Predictions of a model fitted to DFT for possibly hypothetical materials

crystal; theory; remark; result
Pm-3m BaZrO3(100) on P63/mmc SrCuAs(10-10), fit 2; ML-r²SCAN+rVV10; this method failed a lab check; work of separation W_sep 0.90 J/m2
CuSe2–Ga2AsSb(001) interface; ML-DFT (r2SCAN); -; energy per unit interface area -0.03 J/m2